Estimates, from a fitted model

# ML-estimated band gap energy [eV]; ML-estimated Debye θ [kelvins]; ML-estimated modulus of compression [GPa]
Cs2Mn0.5Cd0.5Cl4 | 4.65 166 20.8
Mn15Ni3H4O20 | 2.97 459 120
KSn0.9Si0.1P (P63mc) | 1.15 256 32.9
Mg2GaN2Cl | 3.89 471 88
Tl2Cd2Si2Ag4S9 | 2.33 192 41.5
FeGa2.6Al0.4 | 0.38 407 101
LiInCuHgTe4 | 0.77 171 35.4
Sr2CrNbS6 | 0.97 300 62